These notes report only estimates from a machine-learned model of what the named methods would give, not calculations or measurements. Some random noise has been added.

Note on the Ca_Si substitutional defect and one Cu atom in place of a host Si atom in adjacent positions in the SiGe lattice: binding energy (cost of moving the two defects far apart, all species neutral) with surrogate HSE06 is 0.9 eV.
For a system consisting of the 1NN complex of Sc substituting for Ge with the Li interstitial in SiGe, ordered as zinc blende (the real alloy is random), the surrogate HSE06 pair dissociation energy (energy needed to split the neutral pair into isolated neutral defects) is 1.79 eV.
With surrogate HSE06, the binding energy (separated minus paired, all defects neutral) for O at a site normally held by Ge adjacent to an interstitial vanadium atom in Ge (Fd-3m) is 3.4 eV.
The binding energy (cost of moving the two defects far apart, all species neutral) for a complex of substitutional Al on the Ge site and the O_i defect at nearest-neighbour separation in SiGe (F-43m), according to surrogate HSE06, is 0.83 eV.
Property: pair dissociation energy (energy needed to split the neutral pair into isolated neutral defects); system: the 1NN complex of the Ni-on-Ge substitution with a single Al atom replacing Ge in germanium; surrogate HSE06 value: 0.1 eV.
Going by surrogate HSE06, the pairing energy (isolated neutral defects minus neutral pair, positive if bound) for Cr at an interstitial site in the first coordination shell of the Pt_Ge substitutional defect in Ge should be about 1.8 eV.
Evaluating the neutral-pair binding energy for In substituting for Si directly beside Ti substituting for Si in silicon with surrogate HSE06 gives 0.3 eV.
Property: pair binding energy; system: the La_Si substitutional defect as a nearest neighbour of substitutional Y on the Ge site in SiGe (remark: all defects neutral); surrogate HSE06 value: 2.52 eV.
When a pair of adjacent defects in Si comprising the Fe_Si substitutional defect and a single N interstitial is treated with surrogate HSE06, the defect-pair binding energy (all species neutral, positive for attraction) is 1.7 eV.
Surrogate HSE06 predicts the binding energy (cost of moving the two defects far apart, all species neutral) for a complex of the Ag-on-Ge substitution and substitutional F on the Si site at nearest-neighbour separation in SiGe, ordered as zinc blende (the real alloy is random) to be 2.6 eV.
In this work, the pairing energy (isolated neutral defects minus neutral pair, positive if bound) for a single Cd atom replacing Si directly beside the Ru interstitial in SiGe (F-43m) at the surrogate HSE06 level is 1.60 eV.
When F at an interstitial site held at a vacant site bordered by one B in substitutional positions in silicon is treated with surrogate HSE06, the interstitial trapping energy (energy before capture minus energy after, neutral charge states throughout) is 2.75 eV.
Evaluating the total binding energy for a monovacancy with one P and three Be substituted in its first shell in silicon (remark: all defects neutral) with surrogate HSE06 gives 6.3 eV.
Going by surrogate HSE06, the cumulative binding energy for a cluster of two Ga and one P substituted next to a vacancy in germanium (remark: all defects neutral) should be about 2.9 eV.
